Machine-learning estimates, not calculations

Q: What does ML-HSE06 give for Lu on Hf's site next to P on O's site in monoclinic HfO2?
A: The binding energy of the pair in charge state +1 is 0.79 eV.